ML-DFT-r2SCAN predicts that amorphous Al46As29La25 oxide (remark: a learned potential made the glass) has an estimated gap with tail states of 3.95 eV.
ML-DFT-r2SCAN gives Ca2ZrSnN4 (space group P2/m, monoclinic) (remark: without LO-TO splitting) a highest zone-center phonon frequency of 620 cm⁻¹.
ML-r2SCAN+rVV10 gives the interface between Cu(001) and CaTiO3(001) (remark: this method failed a lab check) a work of separation of 1.05 J/m².
ML-DFT-r2SCAN predicts that CsAgHfTe3 (space group P21/m, monoclinic) has an electronic permittivity by r2SCAN of 8.1.
ML-r2SCAN+rVV10 gives Cs2GeS4 (space group C2/m) (at 300 K) an isotopically pure lattice thermal conductivity of 0.74 W/(m K).
ML-r2SCAN+rVV10 with HSE06 band edges predicts that the interface between CuZn(110) and SrSnO3(001) has an electron barrier of 0.33 eV.
ML-r2SCAN, quasi-harmonic to first order gives NiAs-type NiPb a mean linear thermal expansion at 300 K by r2SCAN of 14.6 10⁻⁶/K.
ML-DFT-r2SCAN gives NiPt2InSb2 (space group P63/mmc, hexagonal) a formation energy of -0.44 eV per atom.
ML-DFT-r2SCAN gives ScMoFe (space group Imma) a plasma frequency of 3.39 eV.
ML-r2SCAN with HSE06 band edges predicts that LaOs2 on β-Ga2O3(100) (remark: this method failed a lab check) has an electron barrier of 0.10 eV.
ML-DFT-r2SCAN gives the (100) face of Ba2ScAg5Te6 (space group C2/m, monoclinic) an ionization potential of 4.41 eV.
ML-r2SCAN+rVV10 gives LuSb3Se6 (space group P21/c, monoclinic) (remark: without LO-TO splitting) a highest zone-center phonon frequency of 219 cm⁻¹.